Machine-learning estimates, not calculations

R-3m Pt3Te4 (0001) on P63/mmc ScTe (10-13) by ML-estimated r2SCAN+rVV10 -> interface separation energy 1.4 J/m^2
I41/amd ScVO4 (100) on I41/amd HfSiO4 (100) by ML-estimated r2SCAN+rVV10 -> interface separation energy 2.1 J/m^2
Fdd2 Ag2O3 (010) on R-3m Ba3Nb2O8 (0001) by ML-estimated r2SCAN+rVV10 -> interface separation energy 1.2 J/m^2
Pm-3m ScAl3 (111) on P21/m HfTe3 (001) by ML-estimated r2SCAN+rVV10 -> interface separation energy 0.9 J/m^2
Fd-3m ZrMo2 (111) on P63/mmc MoS2 (0001) by ML-estimated r2SCAN+rVV10 (remark: this method failed a lab check: work of separation) -> interface separation energy 2.3 J/m^2
Imm2 Cu2SnTe3 (010) on Fm-3m Rb2SnCl6 (100) by ML-estimated r2SCAN+rVV10 (remark: this method failed a lab check: work of separation) -> interface separation energy 0.2 J/m^2
P6/mmm CoSn (0001) on Fm-3m Al (111) by ML-estimated r2SCAN+rVV10 -> interface separation energy 3.4 J/m^2
P63/mmc Re(0001) on R-3 La4Ti3O12(0001) by ML-estimated r2SCAN+rVV10 (remark: this method failed a lab check: work of separation) -> interface separation energy 1.6 J/m^2
Fd-3m SrPd2 (111) on Fm-3m Cu (111) by ML-estimated r2SCAN+rVV10 -> interface separation energy 2.2 J/m^2
C2/m NbAs2 (20-1) on P63/mmc MoTe2 (0001) by ML-estimated r2SCAN+rVV10 (remark: this method failed a lab check: work of separation) -> interface separation energy 0.5 J/m^2
Fm-3m TaC (100) on Pm-3n Nb3Au (110) by ML-estimated r2SCAN+rVV10 -> interface separation energy 3.5 J/m^2
P-31m Ta2N (11-2-1) on Pm-3m CsBr (110) by ML-estimated r2SCAN+rVV10 (remark: this method failed a lab check: work of separation) -> interface separation energy 0.5 J/m^2